Estimated by a model fitted to DFT

Within surrogate r2SCAN+rVV10, CaF$_2$ (111) (Fm$\bar{3}$m) covered by Zr (10$\bar{1}$0) (P6$_3$/mmc) (remark: this method failed a lab check: work of separation) is found to have an ideal work of separation (W$_{sep}$) of 0.95 J/m².
ZrIr$_3$ (100) (Pm$\bar{3}$m) covered by Mo$_3$Ge (100) (Pm$\bar{3}$n) was studied in surrogate r2SCAN+rVV10, where its ideal work of separation (W$_{sep}$) equals 5.31 J/m².
I4/mmm TiH2(101) on Fddd RuGa2(001) was studied in surrogate r2SCAN+rVV10 (remark: this method failed a lab check: work of separation), where its ideal work of separation (W$_{sep}$) equals 2.47 J/m².
AlF$_3$ (11$\bar{2}$0) (R$\bar{3}$c) covered by GaAs (110) (F$\bar{4}$3m) was studied in surrogate r2SCAN+rVV10, where its ideal work of separation (W$_{sep}$) equals 0.52 J/m².
P-62m Pd2Si(0001) on C2/m Pt3Si(11-1) was studied in surrogate r2SCAN+rVV10, where its ideal work of separation (W$_{sep}$) equals 3.2 J/m².
C2/m Gd3BiO3(100) on P63/mmc WSe2(0001) was studied in surrogate r2SCAN+rVV10, where its ideal work of separation (W$_{sep}$) equals 0.34 J/m².
Within surrogate r2SCAN+rVV10, VN (100) (Fm$\bar{3}$m) covered by PrMg (111) (Pm$\bar{3}$m) is found to have an ideal work of separation (W$_{sep}$) of 1.98 J/m².
GaN (11$\bar{2}$0) (P6$_3$mc) covered by CaZn$_2$P$_2$ (10$\bar{1}$1) (P$\bar{3}$m1) was studied in surrogate r2SCAN+rVV10, where its ideal work of separation (W$_{sep}$) equals 1.13 J/m².
ScAlN$_2$ (110) (Pmc2$_1$) [wurtzite (10-10)] covered by C (110) (Fd$\bar{3}$m) was studied in surrogate r2SCAN+rVV10, where its ideal work of separation (W$_{sep}$) equals 3.19 J/m².
LaNbO$_4$ (010) (C2/c) covered by Co$_2$B (110) (I4/mcm) was studied in surrogate r2SCAN+rVV10 (remark: this method failed a lab check: work of separation), where its ideal work of separation (W$_{sep}$) equals 1.5 J/m².
Within surrogate r2SCAN+rVV10, LaCuO$_2$ (11$\bar{2}$0) (R$\bar{3}$m) covered by As$_2$Te$_3$ (100) (C2/m) is found to have an ideal work of separation (W$_{sep}$) of 0.29 J/m².
Within surrogate r2SCAN+rVV10, HfO$_2$ (210) (Pca2$_1$) covered by InF$_3$ (01$\bar{1}$2) (R$\bar{3}$c) is found to have an ideal work of separation (W$_{sep}$) of 1.52 J/m².